## Te₁₄.₃Ti₁₁.₂In₆.₆La₂.₈O₆₅.₁ glass
ML-r²SCAN with HSE06's shift results
remark: a learned potential made the glass; this method failed a lab check
RI at 633 nm: 2.166

## amorphous Nb92Ni8 oxynitride with 22% N
ML-r²SCAN with HSE06's shift results
remark: a learned potential made the glass; this method failed a lab check
RI at 633 nm: 2.419

## amorphous Fe59Ti41 oxide
ML-r²SCAN with HSE06's shift results
remark: a learned potential made the glass; this method failed a lab check
RI at 633 nm: 2.250

## Si₃₂.₉Al₄.₁O₄₅.₄N₁₇.₇ glass
ML-r²SCAN with HSE06's shift results
remark: a learned potential made the glass; this method failed a lab check
RI at 633 nm: 1.646

## Si₁₈.₅Bi₁₃.₁Ge₃.₉O₆₄.₅ glass
ML-r²SCAN with HSE06's shift results
remark: a learned potential made the glass; this method failed a lab check
RI at 633 nm: 1.852

## amorphous Cr59Ta41 oxide
ML-r²SCAN with HSE06's shift results
remark: a learned potential made the glass; this method failed a lab check
RI at 633 nm: 2.054

## amorphous C58Si35Hf7 oxide
ML-r²SCAN with HSE06's shift results
remark: a learned potential made the glass; this method failed a lab check
RI at 633 nm: 1.536

## amorphous Si15B26N44C15 at 2.525 g/cm³
ML-r²SCAN with HSE06's shift results
remark: a learned potential made the glass; this method failed a lab check
RI at 633 nm: 2.169